Estimates for ideal, clean interfaces

DyH₂ (110) grown on Co₂Si (100)
functional: ML-predicted r²SCAN+rVV10
separation work: 3 J/m²

Po (100) grown on MgGeO₃ (110)
functional: ML-predicted r²SCAN+rVV10
remark: this method failed a lab check: work of separation
separation work: 0.4 J/m²

NbSe₃ (001) grown on PtAl (110)
functional: ML-predicted r²SCAN+rVV10
separation work: 1.34 J/m²

ThNi₂ (101̄1) grown on Ti₂AlN (0001)
functional: ML-predicted r²SCAN+rVV10
separation work: 3.91 J/m²

LaMg₂ (110) grown on BaBiO₃ (010)
functional: ML-predicted r²SCAN+rVV10
remark: this method failed a lab check: work of separation
separation work: 3.68 J/m²

P63/mmc Nd(0001) on Cmcm BaPd(010)
functional: ML-predicted r²SCAN+rVV10
separation work: 1.17 J/m²

HoTe (100) grown on MgTa₂O₆ (100)
functional: ML-predicted r²SCAN+rVV10
remark: this method failed a lab check: work of separation
separation work: 0.92 J/m²

MgH₂ (100) grown on cubic GaN (100)
functional: ML-predicted r²SCAN+rVV10
separation work: 3.18 J/m²